Calculated results with some random noise added

At the approximate HSE06 level, the (B_Si + Al_Si) complex in beta-Si3N4 (remark: the host may rearrange around Al_Si–B_Si(+1)) shows a charge-state transition level (+1/0) referenced to the VBM of 0.09 eV.
According to approximate HSE06, C on O's site next to interstitial F in monoclinic HfO2 in P21/c (remark: C_O–F_i can rearrange into a lower defect; F_i can rearrange into a lower defect) has a pairing energy (isolated defects minus complex) for (C_O–F_i)× formed from C_O• + F_i′ of 1.69 eV.
According to approximate r²SCAN, N migration by the interstitial mechanism in SiO2 in P3221 (α-quartz, charge -1) (remark: The lowest form's or the saddle's largest moves, in the smaller cell and then in HSE06, add up to over 0.8 Å, so HSE06's value is less sure) has a migration barrier in all three dimensions of 0.94 eV.
According to approximate HSE06, a Ta_Zr center in monoclinic ZrO2 in No. 14 has a charge-state transition level (+1/0) referenced to the VBM of 5.16 eV.